# Properties predicted by machine learning for known or invented materials (not first-principles results)

Crystal & Space group & Functional & Result \\
\hline
NaZrTe$_{3}$ (sodium zirconium telluride) & R$\bar{3}$, No. 148 & ML-r2SCAN+SOC & valence-band spin-splitting coefficient α 0.0000 eV Å \\
C$_{2}$H$_{14}$KF$_{8}$N$_{2}$O$_{4}$V$_{2}$ & P$\bar{1}$, No. 2 & ML-r2SCAN+U+rVV10 & hydrostatic bulk modulus 26 GPa \\